* intermetallic Rh3NbIn12 [P4/mmm, #123]: ML-r²SCAN ε″(633 nm) 23
* NiAuPd [P-1]: ML-r²SCAN cohesive energy Ec including the spin-orbit interaction 4.1 eV/atom